Predictions of a model fitted to DFT (not calculations)

We ran ML-HSE06 + SOC on the interface of ZnS1−xTex (x = 0.3125) with InxAl1−xP (x = 0.125), pseudomorphic on InP(001) (remark: this method failed a lab check) and found that its conduction-band edge of In0.125Al0.875P above that of ZnS0.6875Te0.3125 is -0.2 eV.
We ran ML-r2SCAN meta-GGA on SrZn2N2 (I41/amd, no. 141) (temperature: 300) and found that its direction-averaged phonon thermal conductivity of the isotopically pure crystal at room temperature from the Boltzmann transport equation with r2SCAN is 5 W/(m K).
We ran ML-r2SCAN+rVV10 on amorphous silicon-selenium-sulfur (34 at.% Si, 42 at.% Se and 24 at.% S) (remark: a learned potential made the glass) and found that its Young's modulus E is 13 GPa.
We ran ML-r2SCAN+rVV10 with HSE06 band edges on monolayer phosphorene contacted by NbS2 (remark: this method failed a lab check) and found that its Schottky barrier height for electrons is 1.3 eV.
When CaNiIn6 (110) (P4/mmm, no. 123) is calculated with ML-r2SCAN+rVV10, the work function φ is 4.0 eV.
When monolayer phosphorene contacted by Ru (10-10) is calculated with ML-r2SCAN+rVV10, the unrelaxed work of separation W_sep is 5.2 J m-2.
When BaCa4Si3 (P4/mmm, no. 123) is calculated with ML-r2SCAN meta-GGA, the predicted VBM–CBM gap is 0.0 eV.
When a Br_F center in Cu3SiO4F2 (Pnma, no. 62) is calculated with an ML model of the study of a defect (r2SCAN, against HSE06's band edges, with one trapped carrier's self-interaction removed) (remark: further charges may be stable), the ΔEf of the defect at midgap under optimal growth conditions for its formation is 1.2 eV.
When TlY2IO8 (C2/m) is calculated with ML-r2SCAN meta-GGA, the hole mass is 2.5 m₀.
When amorphous Cr68B16Ta16 is calculated with ML-r2SCAN meta-GGA (remark: a learned potential made the glass), the formation energy is 0.3 eV per atom.
When Ca2Hg2Pd11 (P21/c) is calculated with ML-r2SCAN meta-GGA, the modulus of elasticity in shear is 37 GPa.
When Ag2MgSiTe3S (Pmn21, no. 31) is calculated with ML-r2SCAN+rVV10, the modulus of elasticity in shear is 14 GPa.
When Ni3Ga3Al (010) (C2/m, no. 12) is calculated with ML-r2SCAN meta-GGA, the work function φ is 4.8 eV.
When the interface of β-(InxGa1−x)2O3 (x = 0.125) with β-(AlxIn1−x)2O3 (x = 0.75), pseudomorphic on β-Al0.5Ga1.5O3(−201) is calculated with an ML model of a dielectric-dependent hybrid + SOC (remark: this method failed a lab check), the conduction-band edge of β-Al1.5In0.5O3 above that of β-In0.25Ga1.75O3 is 1.0 eV.
When a dilute Au solute in Pt (Fm-3m) is calculated with ML-r2SCAN meta-GGA, the ΔH_sol (elemental solute reference) is 0.2 eV.
When Th2N2Se (P-3m1, no. 164) is calculated with ML-HSE06 hybrid DFT, the ion-clamped dielectric constant is 7.2.